crystal	method	remark	result
Cu (001)/Mo2C (110)	ML-r²SCAN+rVV10	this method failed a lab check	work of separation 3.5 J/m²
amorphous C59Si18Te15Mg8 oxide	ML-r²SCAN+rVV10	a learned potential made the glass	Young's modulus 43 GPa